crystal & symmetry & case & theory & remark & result \\
\hline
SnSe2 & Fdd2 & Se antisite on the Sn site (Se_Sn) & ML-r2SCAN+rVV10 with HSE06 band edges & further charges may be stable & transition level above valence band (0/-1) 1.62 eV \\
amorphous Si93Zr7 oxynitride with 40% N & - & - & ML-r2SCAN with HSE06's shift & a learned potential made the glass; this method failed a lab check & estimated Tauc gap 4.11 eV \\
SnGe3O8 & Immm & Sb on Ge's site, in the growth that favours it most & ML-r2SCAN with HSE06 band edges & further charges may be stable & formation energy with Fermi level in mid gap -0.92 eV \\
a-SiTiO$_{x}$ (Si:Ti = 64:36) & - & - & ML-HSE06 & a learned potential made the glass & estimated gap with tail states 4.70 eV \\